Machine-learning estimates (not first-principles results)

ML-DFT-PBEsol run on La7Y (space group Fm-3m) finished: energy of formation = 0.05 eV per atom
ML-DFT-r2SCAN run on C4Cs2O4Pt (space group C2/c) finished: energy of formation = -1.11 eV per atom
ML-r2SCAN+rVV10 run on LiMgInCl6 (lithium magnesium indium chloride) (space group P-31c) finished: energy of formation = -1.85 eV per atom
ML-DFT-r2SCAN run on TiPd3Zn (space group C2/c) finished: energy of formation = -0.59 eV per atom
ML-DFT-r2SCAN run on YMn3B2 (space group Pmm2) finished: energy of formation = -0.30 eV per atom
ML-DFT-r2SCAN run on BiZnCl4 (bismuth zinc chloride) (space group P4/nnc) finished: energy of formation = -1.16 eV per atom
ML-r2SCAN+rVV10 run on SSr5Te4 (space group I4/m) finished: energy of formation = -2.11 eV per atom
ML-r2SCAN+rVV10 run on W28Tc4Si7 (tungsten technetium silicide) (space group Pmm2) finished: energy of formation = -0.13 eV per atom